Estimated by a model fitted to DFT

Within ML-estimated r²SCAN+rVV10, ScS(100)/tetragonal MoO2(001) is found to have a separation work of 1.78 J/m2. Within ML-estimated r²SCAN+rVV10, ThN(100)/LiPd(10-11) is found to have a separation work of 2.08 J/m2. Ni3B(001)/NbGe2(10-10) was studied in ML-estimated r²SCAN+rVV10, where its separation work equals 4.2 J/m2. Within ML-estimated r²SCAN+rVV10, Ni3C(01-12)/CeO2(111) (remark: this method failed a lab check: work of separation) is found to have a separation work of 2.02 J/m2. Within ML-estimated r²SCAN+rVV10, Sr(10-10)/Ti3B4(001) is found to have a separation work of 1.14 J/m2. InTe(111)/Cu2WS4(001) was studied in ML-estimated r²SCAN+rVV10 (remark: this method failed a lab check: work of separation), where its separation work equals 0.35 J/m2. Within ML-estimated r²SCAN+rVV10, As(0001)/LuNbO4(110) (remark: this method failed a lab check: work of separation) is found to have a separation work of 0.46 J/m2. Within ML-estimated r²SCAN+rVV10, HfSi2(010)/t-ZrO2(001) (remark: this method failed a lab check: work of separation) is found to have a separation work of 2.51 J/m2. Within ML-estimated r²SCAN+rVV10, Y2C3(110)/W5Si3(110) is found to have a separation work of 2.78 J/m2. Within ML-estimated r²SCAN+rVV10, ScPd3(110)/MgAg(111) is found to have a separation work of 3.32 J/m2. AlPO4(0001)/CaBr2(110) was studied in ML-estimated r²SCAN+rVV10, where its separation work equals 0.59 J/m2. YB6(110)/tetragonal PbTiO3(100) was studied in ML-estimated r²SCAN+rVV10 (remark: this method failed a lab check: work of separation), where its separation work equals 2.08 J/m2.